{"compound": "Ge/In0.625Al0.1875Ga0.1875P on ZnSe(110)", "method": "ML-HSE06 + SOC", "remark": "this method failed a lab check", "hole barrier from Ge into In0.625Al0.1875Ga0.1875P [eV]": 1.07}
{"compound": "junction between In0.4375Al0.4375Ga0.125As and Cd0.625Mg0.375Se (substrate: InP(001))", "method": "ML-HSE06 + SOC", "remark": "this method failed a lab check", "hole barrier from In0.4375Al0.4375Ga0.125As into Cd0.625Mg0.375Se [eV]": 0.90}